Learned estimates of DFT results for real and hypothetical materials (not simulated directly):

[ML-r2SCAN meta-GGA] orthorhombic Mg2PN3 [Cmc21], at a temperature of 300 K: median free path (heat carriers) = 104 nm
[ML-r2SCAN+U] rhombohedral HfCoF6 [R-3], at a temperature of 300 K: median free path (heat carriers) = 10 nm
[ML-r2SCAN meta-GGA] tetragonal Fe2Ba2OTe2F2 [I4/mmm], at a temperature of 300 K: median free path (heat carriers) = 13 nm
[ML-r2SCAN+rVV10] tetragonal PdSrS2 [I41/amd], at a temperature of 300 K: median free path (heat carriers) = 19 nm
[ML-r2SCAN+rVV10] Rb2PdSe2 [Immm], at 300 K: median free path (heat carriers) = 17 nm
[ML-r2SCAN meta-GGA] tetragonal MnCu2GeS4 [I-42m], at a temperature of 300 K: median free path (heat carriers) = 129 nm
[ML-r2SCAN meta-GGA] rhombohedral CaPtF6 (calcium hexafluoroplatinate(IV)) [R-3], at a temperature of 300 K: median free path (heat carriers) = 8 nm
[ML-r2SCAN meta-GGA] monoclinic CdFe2GeSeS3 [Cm], at a temperature of 300 K: median free path (heat carriers) = 78 nm
[ML-r2SCAN meta-GGA] trigonal YK3As2O6 [P-3m1], at a temperature of 300 K: median free path (heat carriers) = 7 nm
[ML-r2SCAN meta-GGA] Bi4Ru2Se11 [P-1], at 300 K: median free path (heat carriers) = 18 nm
[ML-r2SCAN meta-GGA] monoclinic ordered Al0.25Ga0.75N [Cm], at a temperature of 300 K: median free path (heat carriers) = 548 nm
[ML-r2SCAN meta-GGA] trigonal WAlInO6 [P-31c], at a temperature of 300 K: median free path (heat carriers) = 59 nm
[ML-r2SCAN meta-GGA] monoclinic LuNbO4 (lutetium orthoniobate) [P2/c], at a temperature of 300 K: median free path (heat carriers) = 18 nm
[ML-r2SCAN meta-GGA] rhombohedral SrBaSeS [R3], at a temperature of 300 K: median free path (heat carriers) = 40 nm
[ML-r2SCAN+U] Na2Al3Ag4Rh3O12 [P-1], at 300 K: median free path (heat carriers) = 25 nm
[ML-r2SCAN meta-GGA] monoclinic MgCN2 (magnesium carbodiimide) [Pc], at a temperature of 300 K: median free path (heat carriers) = 29 nm
[ML-r2SCAN+U] monoclinic MnTlF4 [C2/c], at a temperature of 300 K: median free path (heat carriers) = 1.3 nm
[ML-r2SCAN+rVV10] monoclinic SnRa2BaSe4 [P2/m], at a temperature of 300 K: median free path (heat carriers) = 7 nm
[ML-r2SCAN+rVV10] monoclinic In2ZnSe2S2 [C2], at a temperature of 300 K: median free path (heat carriers) = 91 nm
[ML-r2SCAN+U] monoclinic VFr3OF5 [P2], at a temperature of 300 K: median free path (heat carriers) = 7 nm
[ML-r2SCAN meta-GGA] InSeS [P-1], at 300 K: median free path (heat carriers) = 22 nm
[ML-r2SCAN+rVV10] ZnGa2O3S [Imm2], at 300 K: median free path (heat carriers) = 131 nm
[ML-r2SCAN+U] rhombohedral IrNiF6 [R-3], at a temperature of 300 K: median free path (heat carriers) = 35 nm
[ML-r2SCAN+U] trigonal NiAlMnO6 [P-31c], at a temperature of 300 K: median free path (heat carriers) = 54 nm